# Estimates from a network trained on simulations for materials that may not exist (not first-principles results)

Formula & Symmetry & Case & Functional & Remark & Result \\
\hline
β-Al0.75Ga1.25O3/β-Al1.25In0.25Ga0.5O3 on β-Al0.5In0.25Ga1.25O3(−201) & - & - & an ML model of a dielectric-dependent hybrid + spin-orbit coupling & this method failed a lab check & VBO (β-Al0.75Ga1.25O3 relative to β-Al1.25In0.25Ga0.5O3) 0.04 eV \\
CuNb4Ru & P4/mcc, no. 124 & (310) surface & ML-r²SCAN & - & surface formation energy 2.51 J m⁻² \\